Estimates from a network trained on simulations for possibly hypothetical materials (not calculations).

We ran ML-r²SCAN on Y5TiIn7CoNi (space group I4mm) and found that its formation energy per atom is -0.50 eV per atom.
When La2Pt6Sn (space group C2/m) is calculated with ML-r²SCAN, the formation energy per atom is -0.98 eV per atom.
When Ag3ReF8 (space group P2) is calculated with ML-r²SCAN, the formation energy per atom is -1.76 eV per atom.
When yttrium carbide (Y3C2) (space group #164) is calculated with ML-r²SCAN, the formation energy per atom is -0.40 eV per atom.